## crystalline W3MoC4 on a-HfSiO4
ML-r2SCAN results
remark: a learned potential made the glass
unrelaxed W_sep: 0.84 J/m^2

## crystalline Nb3Ir on amorphous ZrO2 with 4.5 O/nm² between them
ML-r2SCAN results
remark: a learned potential made the glass
unrelaxed W_sep: 3.74 J/m^2

## CuSn on a-ZrO2
ML-r2SCAN results
remark: a learned potential made the glass
unrelaxed W_sep: 0.38 J/m^2

## crystalline HfN on amorphous HfO2
ML-r2SCAN results
remark: a learned potential made the glass
unrelaxed W_sep: 2.78 J/m^2

## crystalline Ti3Mo on amorphous SiO2
ML-r2SCAN results
remark: a learned potential made the glass
unrelaxed W_sep: 3.37 J/m^2

## AlBa on a-ZrO2
ML-r2SCAN results
remark: a learned potential made the glass
unrelaxed W_sep: 2.19 J/m^2

## CaRu on a-SiO2
ML-r2SCAN results
remark: a learned potential made the glass
unrelaxed W_sep: 2.09 J/m^2

## crystalline Pd3Nb on a-ZrO2
ML-r2SCAN results
remark: a learned potential made the glass
unrelaxed W_sep: 2.74 J/m^2